Surrogate-model predictions

estimated r²SCAN+rVV10 run on BeO(11-20)/RbCaF3(110) interface finished: work of separation (WoS) = 0.92 J/m^2
estimated r²SCAN+rVV10 run on TaSi2(10-10)/NbGa3(101) interface finished: work of separation (WoS) = 3.19 J/m^2
estimated r²SCAN+rVV10 run on Ti(10-10)/MgAu(100) interface finished: work of separation (WoS) = 3.29 J/m^2
estimated r²SCAN+rVV10 run on CoSi(111)/K2S(111) interface (remark: this method failed a lab check: work of separation) finished: work of separation (WoS) = 0.6 J/m^2
estimated r²SCAN+rVV10 run on Cu2SnTe3(010)/TiAlN2(001) [rock salt (100)] interface finished: work of separation (WoS) = 1.06 J/m^2
estimated r²SCAN+rVV10 run on P63/mmc Ti3Al(0001) on Pm-3m HoHg(110) finished: work of separation (WoS) = 2.81 J/m^2
estimated r²SCAN+rVV10 run on P6/mmm TaB2(0001) on C2/c BiVO4(11-1) (remark: this method failed a lab check: work of separation) finished: work of separation (WoS) = 2.42 J/m^2
estimated r²SCAN+rVV10 run on IrO2(100)/LiGa(111) interface finished: work of separation (WoS) = 2.65 J/m^2
estimated r²SCAN+rVV10 run on P4/mmm FePt(001) on P21/m In6S7(101) (remark: this method failed a lab check: work of separation) finished: work of separation (WoS) = 2.77 J/m^2
estimated r²SCAN+rVV10 run on Re(0001)/TiAl-terminated Ti3AlC(111) interface (remark: this method has passed no lab check, and failed one on pairs that react) finished: interfacial cleavage energy = 5.19 J/m^2
estimated r²SCAN+rVV10 run on Pt(111)/TiAl-terminated Ti3AlC(001) interface (remark: this method has passed no lab check, and failed one on pairs that react) finished: interfacial cleavage energy = 5.14 J/m^2
estimated r²SCAN+rVV10 run on P42/nmc Nb4O5(100) on F-43m SiGe(110) (remark: this method failed a lab check: work of separation) finished: work of separation (WoS) = 2.7 J/m^2